None of the values below was calculated or measured; each is a machine-learned estimate of what the named method would yield. Some random noise has been added.

Turning to Al substituting for Si at the interface between Be5Au and Si(100) (remark: an idealized interface), the ML-predicted r2SCAN interfacial dopant segregation energy amounts to about -0.99 eV.
With the ML-predicted r2SCAN functional, the minimum segregation energy (interface minus semiconductor interior, at the most favourable site) for a single Mo interstitial at the junction of Sr (fcc) and Si(100) (remark: an idealized interface) works out to -1.6 eV.
When In at a site normally held by Si at the junction of Mg0.8Al0.2O1.1 and Si(100) (remark: an idealized interface; a learned potential made the glass) is treated with ML-predicted r2SCAN, the best-site segregation energy is -0.3 eV.
The solute segregation energy (energy with the dopant at its preferred interface site less that with it in the semiconductor) for a substitutional N atom at the interface of YC2 on Si(110) (remark: an idealized interface), according to ML-predicted r2SCAN, is -2.4 eV.
